Estimates, from a fitted model

For each compound: ML-estimated fundamental band gap [eV]; ML-estimated formation enthalpy [eV/atom]; ML-estimated hardness [GPa]
orthorhombic Ga2Rb2As2S9 (Pmn21), 2.6 -0.76 1.65
PrP2BiO8, 4.4 -2.67 5.1
CuSbZn2Se6, 1.2 -0.43 2.30
Zn0.02Mg1.98Si, 0.9 -0.22 5.2
Mg0.7Cd0.3O, 4.4 -2.53 7.2
VCs3S3O13, 2.5 -1.98 2.60
SrYTeF, 1.2 -2.49 3.37
NaBiSe0.6S1.4, 0.9 -0.76 0.98
Mg0.06Zn0.94As, 1.0 -0.25 3.60
SnBr2O3F2, 2.9 -1.01 1.76
Cu2SiSeS2, 2.3 -0.50 3.84
MnCN2, 3.5 -0.21 4.61
Mn6Sr2S11, 1.3 -1.16 2.98
Li2In2Si0.3Ge0.7S6, 3.4 -0.95 2.65
FeScCuS2.4Se0.6, 1.0 -1.14 2.81
Ba0.4Sr1.6HfTiO6, 3.4 -3.57 10.3
Ga0.06B0.94, 1.9 -0.04 31.9
Rb2TeI0.5Br5.5, 1.9 -1.12 0.73
Ho2Ca2Si0.9Ge0.1S7, 3.0 -1.99 3.65
VAgSe2, 0.45 -0.60 1.50
CaCl6, 3.6 -1.19 0.63
InPS, 1.5 -0.48 2.82
BiTlS3, 1.1 -0.29 0.86
Ca2Sb0.4P1.6O7, 5.6 -2.97 5.1
Co2Eu3O6, 2.0 -2.64 7.3
rhombohedral CdSiH2O4 (R-3), 5.1 -1.95 3.86
Lu2SrO4, 5.4 -3.66 7.9
Ca1.2Sr0.8IInO6, 3.6 -2.10 5.4
Na2BaP2Se6, 2.8 -0.99 1.52
B6Ba3O16Te2, 4.2 -2.54 4.68
Mg3Bi1.9Sb0.1, 0.16 -0.33 0.59
In4CdSr5Te5S7, 2.1 -1.35 2.36